Estimates, from a fitted model

For each compound: ML-estimated linear thermal expansion coefficient [×10⁻⁶ K⁻¹]; ML-estimated coefficient of thermal conductivity [W/mK]; ML-estimated Debye temperature [K]
LaN2: 12.6, 10.1, 390
Sr2GeS4: 14.4, 1.34, 260
Al3InPCl3O7: 9.9, 2.66, 380
Ni0.59Zn0.41O: 11.6, 10.0, 550
SmMnCr2FeO7: 8.3, 3.33, 520
Rb2KCu2Cl7: 30.0, 0.73, 180
TaB1.82Al0.1: 6.7, 55, 630
I0.85S0.15: 37.4, 0.77, 97
La2Fe3Ge3O12 (Ia-3d, #230): 8.0, 2.44, 430
DyCo2Sn: 12.0, 16.4, 320
Sb2FeRh5V2 (P4/mbm, #127): 11.4, 7.4, 280
CoB4: 7.7, 33.8, 880
Eu0.77Ba0.23O: 15.5, 1.88, 320
Eu2BeW2O10: 7.2, 3.66, 390
Ba2Sb (Pnma, #62): 19.8, 0.78, 160
Zn3.49La0.001Y0.009Sb2 (P-3m1, #164): 20.0, 4.58, 190